Estimated by a model fitted to DFT

estimated HSE06 predicts that the nearest-neighbour configuration of the V_Hf defect and Lu substituting for Hf in polar orthorhombic HfO2 (remark: shallow levels aren't counted) has a -1/-2 charge-state transition energy above the VBM of 1.87 eV.

ML-HSE06 gives the Ca_Al-F_i complex in α-Al2O3 a binding energy (positive if they attract) (Ca_Al(-1) + F_i(-1) → Ca_Al–F_i(-2)) of 0.23 eV.